Estimates, from a fitted model

For each compound: ML-estimated θ_D [K]; ML-estimated bulk modulus K [GPa]; ML-estimated thermal conductivity k [W/(m K)]; ML-estimated rigidity [GPa]; ML-estimated linear expansion coefficient [10⁻⁶ K⁻¹]
EuBi | 150 40.5 4.54 19.5 16.2
CCeN$_{2}$Ni$_{2}$ | 440 175 7.2 77 10.2
erbium nickel boride (ErNi3B2) | 480 188 29.5 96 10.0
Ga$_{3}$Tb$_{5}$ | 230 60 2.48 32.1 13.1
Nb$_{0.7}$Ga$_{2.3}$Ni$_{2}$ | 370 158 19.1 70 12.3
Ba$_{0.6}$Sr$_{0.4}$Pb$_{3}$ | 130 34.8 10.6 16.7 21.6
Nb$_{8.83}$Co$_{4.17}$ | 350 202 14.9 62 9.0
C$_{3}$Ca$_{3}$FeN$_{3}$ | 420 72 3.70 33.0 13.5
Br$_{19}$Cs$_{13}$Pb$_{3}$ | 110 10.4 0.300 5.5 38.6
As$_{2}$La$_{3}$O$_{2}$Sr$_{2}$ (I4/mmm, No. 139) | 250 70 5.2 35.6 13.5
ordered K$_{1.5}$Li$_{5.5}$Nb | 200 10.9 20.6 4.43 38.9
Nb$_{1.3}$Mn$_{1.7}$ | 400 168 7.1 85 11.6
AsGeLaNi$_{2}$ | 330 113 15.4 51 14.5
Lu0.8Sc0.2FeGe | 310 117 3.35 59 12.2
Nb$_{20.4}$Rh$_{1.14}$Ru$_{4.56}$Ge$_{3.9}$ | 390 220 11.5 97 7.8
ErZn$_{3}$ | 300 79 26.7 44.1 16.9
Ca$_{2}$Sb$_{0.91}$Mg$_{0.09}$ | 280 40.2 1.73 26.3 17.9
yttrium gadolinium selenide (Y3GdSe6) | 240 66 1.18 30.2 12.0
Ti3AlFN | 600 168 4.55 97 10.5
CrGa$_{2}$K | 250 32.3 4.44 19.8 23.0
Sm25Ni49As33 | 320 123 6.4 54 13.4
FeSb$_{2}$Se$_{4}$ | 180 32.1 1.29 13.8 14.3
AgGdSn | 250 69 2.24 40.4 14.6
DyPrSi12Ru4 | 500 155 7.4 92 9.0